Learned estimates of DFT results for real and hypothetical materials.

crystal; functional; valence band offset E_v(film) − E_v(substrate) [eV]
zinc oxide (0001)B/lanthanum disilicate (011) heterostructure; ML-r2SCAN+rVV10 with HSE06 band edges; 0.74
beryllium telluride (111)B/yttrium fluorosulfide (0001) heterostructure; ML-r2SCAN+rVV10 with HSE06 band edges; 2.00
cesium peroxide (011)/potassium telluride (111) heterostructure; ML-r2SCAN+rVV10 with HSE06 band edges; 0.56
AgLaOS(001)/SnSb2Te4(0001) heterostructure; ML-r2SCAN+rVV10 with HSE06 band edges; -0.09